Within ML-DD-RSH-CAM with spin-orbit coupling, Zn2BeHgS4 in No. 7 is found to have a predicted bandgap of 3.44 eV.
ZnAgAsO4 in No. 143 was studied in ML-HSE06 hybrid DFT, where its predicted bandgap equals 2.88 eV.
Mo2NiAl2O10 in No. 205 was studied in ML-HSE06 hybrid DFT, where its predicted bandgap equals 4.70 eV.
Within ML-HSE06 hybrid DFT, NaAs3Mo2O14 in No. 155 is found to have a predicted bandgap of 4.30 eV.
Within ML-HSE06 hybrid DFT, Mo2Hf9Ba12O36 in No. 166 is found to have a predicted bandgap of 3.55 eV.
IrNiMg2O6 in No. 146 was studied in ML-HSE06 hybrid DFT, where its predicted bandgap equals 1.50 eV.
Pt3Al4Fr3 in No. 87 was studied in ML-DD-r2SCANH with spin-orbit coupling, where its predicted bandgap equals 0.65 eV.
Within ML-HSE06 hybrid DFT, LaYScAs3 in P3m1 is found to have a predicted bandgap of 0.00 eV.
Within ML-HSE06 hybrid DFT, GaY2LaO6 in No. 4 is found to have a predicted bandgap of 5.74 eV.
Th3CeO8 in No. 1 was studied in ML-DD-r2SCANH with spin-orbit coupling, where its predicted bandgap equals 4.12 eV.
Within ML-HSE06 hybrid DFT, La5Si3N9 in No. 64 is found to have a predicted bandgap of 2.91 eV.
KCeZnSe3 in Cmcm was studied in ML-HSE06 hybrid DFT, where its predicted bandgap equals 3.08 eV.
Within ML-HSE06 hybrid DFT, Ag2KPSeS3 in No. 8 is found to have a predicted bandgap of 1.89 eV.
MgMn6Tl6Cl3F17 in P21 was studied in ML-HSE06 hybrid DFT, where its predicted bandgap equals 4.16 eV.
RuB31N32 in No. 44 was studied in ML-HSE06 hybrid DFT, where its predicted bandgap equals 2.26 eV.
SrAg8F20 in R3m was studied in ML-HSE06 hybrid DFT, where its predicted bandgap equals 0.15 eV.
Within ML-GW (G0W0@r2SCAN), In2YB3Sb2O12 in No. 62 is found to have a predicted bandgap of 4.95 eV.
Within ML-HSE06 hybrid DFT, MnBi2TeO6 in No. 12 is found to have a predicted bandgap of 2.68 eV.
C9H12BrNO3S in No. 2 was studied in ML-HSE06 hybrid DFT, where its predicted bandgap equals 4.82 eV.
BaGa4Se7 in Pmn21 was studied in ML-HSE06 hybrid DFT, where its predicted bandgap equals 2.70 eV.
Within ML-HSE06 hybrid DFT, Mo5O12 in No. 60 is found to have a predicted bandgap of 1.16 eV.
C9H7CrO3 in P-1 was studied in ML-HSE06 hybrid DFT, where its predicted bandgap equals 3.53 eV.
Within ML-HSE06 hybrid DFT, RbAgFe2Cl8 in C2/m is found to have a predicted bandgap of 2.67 eV.
Within ML-HSE06 hybrid DFT, La2BaSe2S2 in No. 43 is found to have a predicted bandgap of 2.74 eV.
Within ML-HSE06 hybrid DFT, ordered Ag2SnSe1.5S1.5 in No. 9 is found to have a predicted bandgap of 1.03 eV.
ordered Cs2AuBr0.75Cl0.25 in No. 166 was studied in ML-HSE06 hybrid DFT, where its predicted bandgap equals 3.70 eV.
ZnP2SbO7F in P21 was studied in ML-HSE06 hybrid DFT, where its predicted bandgap equals 5.57 eV.
Within ML-HSE06 hybrid DFT, Hg3NCl3 in No. 62 is found to have a predicted bandgap of 2.78 eV.
Within ML-HSE06 hybrid DFT, CsVOF6 in Cm is found to have a predicted bandgap of 3.90 eV.
Within ML-HSE06 hybrid DFT, C6H18N4O4 in No. 14 is found to have a predicted bandgap of 6.27 eV.
ScIr5Ag in P4/mmm was studied in ML-HSE06 hybrid DFT, where its predicted bandgap equals 0.00 eV.
VCSeN2O2 in No. 174 was studied in ML-HSE06 hybrid DFT, where its predicted bandgap equals 2.00 eV.